# A fitted model's guesses for known or invented materials

* CsCd₂(AlO₃)Cl₂ [R32]: ML-DFT-r2SCAN (remark: without LO-TO splitting) highest zone-center phonon 823 cm⁻¹
* LaY₃S₆ [P2₁/m], vacancy-mediated La self-diffusion, ion charge: 3, path: the easiest: ML-HSE06 on a learned potential's paths migration barrier 1.54 eV
* V7Te8 [C2/m]: ML-DFT-HSE06 estimated band gap 0.00 eV
* a-Si₀.₆Hf₀.₄O₁.₄₅N₀.₃₆/ML MoS₂ insulator-semiconductor interface: ML-r2SCAN with hybrid band edges (remark: a learned potential made the glass; this method failed a lab check) electron barrier 2.31 eV
* β-Al0.5In0.5GaO3/β-Al0.25Ga1.75O3 on β-Ga2O3(010): an ML model of a dielectric-dependent hybrid with spin–orbit coupling (remark: this method failed a lab check) hole barrier from the first layer into the second 0.19 eV
* CuZn (110) contact to ML ZrSe₂: ML-r2SCAN+rVV10 unrelaxed work of separation 0.69 J/m²
* Nd₄Cd₁₅S₂₁ [P31m], (112̄0) surface plane: ML-DFT-r2SCAN surface energy 0.52 J/m²
* PbSb₂O₆ (112̄0) [P3̄1m] on top of RbH (100) [Fm3̄m]: ML-r2SCAN+rVV10 (remark: this method failed a lab check) work of separation 0.99 J/m²
* CdLu₂O₄ [Pnma]: ML-DFT-HSE06 estimated band gap 3.68 eV
* O₃RhGa₅ [P6̄2m]: ML-DFT-r2SCAN formation energy -1.22 eV per atom
* VB₂ (101̄2) [P6/mmm] on top of LaSn₃ (100) [Pm3̄m]: ML-r2SCAN+rVV10 (remark: this method failed a lab check) work of separation 2.80 J/m²
* a-Si₀.₆In₀.₄O₁.₈/GaN insulator-semiconductor interface: ML-r2SCAN with hybrid band edges (remark: a learned potential made the glass; this method failed a lab check) electron barrier 0.71 eV
* MoSi₆ [C2/m]: ML-DFT-r2SCAN formation energy 0.01 eV per atom
* amorphous Co₆₆C₂₅O₉ (at.%, 2.335 g/cc): ML-r2SCAN+rVV10 (remark: a learned potential made the glass) formation energy 0.21 eV/atom
* a-Y₀.₉Al₀.₁O₁.₅/ML WS₂ insulator-semiconductor interface: ML-r2SCAN with hybrid band edges (remark: a learned potential made the glass; this method failed a lab check) electron barrier 3.14 eV
* amorphous SiO₂–HfO₂ dielectric stack incorporating a layer of Cs–Sm–O with cation fractions of 75% Cs and 25% Sm: ML-DFT-r2SCAN (remark: a learned potential made the glass; this method failed a lab check; the HfO2 is largely crystalline) threshold shift -1.802 V
* Nb3InBi [Pmma], (021) surface: ML-r2SCAN+rVV10 surface energy 1.30 J/m²
* Hf₃Mo₄S₁₄ [P2₁]: ML-DFT-HSE06 estimated band gap 1.26 eV
* Y₃BiCu₂ [P4/mbm], (2 0 1) surface plane: ML-DFT-r2SCAN adsorption energy of H by r2SCAN -1.02 eV
* Al₀.₈₇₅In₀.₁₂₅As/Ga₀.₅Al₀.₅As heterojunction, coherently strained to (110)-oriented GaAs: ML-HSE06 with spin–orbit coupling (remark: this method failed a lab check) electron barrier from the first layer into the second 0.26 eV
* amorphous (In₂O₃)₀.₄₃₉(HfO₂)₀.₃₀₂(SnO₂)₀.₂₅₉: ML-DFT-r2SCAN (remark: a learned potential made the glass) static dielectric constant 16.7
* amorphous (Ta₂O₅)₀.₆₂₆(WO₃)₀.₂₁₁(ZnO)₀.₁₆₃: ML-r2SCAN+rVV10 (remark: a learned potential made the glass) Young's modulus 80 GPa
* TaNb₄S₄ [R3m]: ML-DFT-r2SCAN phonon-limited resistivity at 300 K 113 μΩ cm
* Mg on ZnO(0001): ML-DFT-r2SCAN interface energy -6.92 J/m²